Formula & Symmetry & Theory & Predicted band gap [eV] \\
\hline
RbNpO4 & P21/c & ML-HSE06 hybrid DFT & 3.18 \\